# A fitted model's guesses (not first-principles results)

Calculations on amorphous TiN$_{0.19}$O$_{1.71}$ deposited on AlGaAs$_2$ with ML-r²SCAN with hybrid band edges (remark: a learned potential made the glass; this method failed a lab check) yield an electron barrier of -0.27 eV.
With ML-r²SCAN with hybrid band edges, we obtain for amorphous Nb$_{0.6}$Hf$_{0.4}$O$_{2.3}$ deposited on Si (remark: a learned potential made the glass; this method failed a lab check) an electron barrier of 0.39 eV.
Calculations on amorphous Ti$_{0.9}$Sc$_{0.1}$O$_{1.95}$ deposited on InSb with ML-r²SCAN with hybrid band edges (remark: a learned potential made the glass; this method failed a lab check) yield an electron barrier of 1.77 eV.
Calculations on amorphous ScN$_{0.27}$O$_{1.09}$ deposited on InAlAs$_2$ with ML-r²SCAN with hybrid band edges (remark: a learned potential made the glass; this method failed a lab check) yield an electron barrier of 1.46 eV.